# Learned estimates of DFT results (not first-principles results)

Crystal & Space group & Method & Upper limit of the phonon spectrum [cm⁻¹] \\
\hline
AgMn₄AlSe₈ & F4̄3m & ML-DFT-r2SCAN & 327 \\
CdH₂Se₂O₈ & P2₁/c & ML-DFT-r2SCAN & 3160 \\
AsCoO₃ & Pnma & ML-r²SCAN+U & 786 \\
Gd₃Ag₃H₆C₄O₉ & P2₁/m & ML-r²SCAN+rVV10 & 3346 \\
Al₂BiSb & I4̄2d & ML-DFT-r2SCAN & 336 \\
LiAlTeSe & Cc & ML-r²SCAN+rVV10 & 419 \\
H₃₂C₃₅BrN₃O₉ & P2₁ & ML-DFT-r2SCAN & 3342 \\
Cu₂MgSiTe₄ & P2₁3 & ML-r²SCAN+rVV10 & 357 \\
Be₂Al₃As₃Te₂ & R3m & ML-r²SCAN+rVV10 & 533 \\
Zr₃Ni₂Al₃ & Cmcm & ML-DFT-r2SCAN & 374 \\
ordered GaSb₀.₅As₀.₅ & P4̄m2 & ML-r²SCAN+rVV10 & 259 \\
Li3MnNi2 & Fd-3m & ML-DFT-r2SCAN & 429 \\
Co₇Ir & Fm3̄m & ML-DFT-r2SCAN & 291 \\
CO2F5 & Immm & ML-r²SCAN+U+rVV10 & 1736 \\
K₆NaSr₃Pb₃Br₁₉ & P1̄ & ML-r²SCAN+rVV10 & 179 \\
C₉H₁₁Cd₂NO₁₃ & P1̄ & ML-DFT-r2SCAN & 3508 \\
NaB12CP & Ima2 & ML-DFT-r2SCAN & 1234 \\
strontium samarium oxide & Pnma & ML-DFT-r2SCAN & 606 \\
rhodium phosphate & Imma & ML-DFT-r2SCAN & 1158 \\
RbNaSO₄ & P1̄ & ML-DFT-r2SCAN & 1202 \\
Ti₆WCo₅ & Immm & ML-DFT-r2SCAN & 327 \\
Ag2TaAsO6 & R3 & ML-DFT-r2SCAN & 773 \\
RbZnBe₃F₉ & P6̄c2 & ML-DFT-r2SCAN & 983 \\
ordered Rb₀.₅Li₀.₅NH₂ & P6₂22 & ML-DFT-r2SCAN & 3477 \\
Ca6Sn2PF & Fm-3m & ML-DFT-r2SCAN & 359 \\
Li₃FeSi₃Mo₃F₂₄ & Cm & ML-r²SCAN+rVV10 & 877 \\
Cd7Sn8HgP16 & P21/c & ML-DFT-r2SCAN & 362 \\
ordered ZnSn₀.₅Si₀.₅As₂ & I4̄ & ML-r²SCAN+rVV10 & 400 \\
PbSn2S5 & Cmcm & ML-r²SCAN+rVV10 & 366 \\
TeSeO₅ & P1̄ & ML-DFT-r2SCAN & 952 \\
SrPtTeO₆ & P312 & ML-DFT-r2SCAN & 701 \\
SbSn & P6₃/mmc & ML-DFT-r2SCAN & 161 \\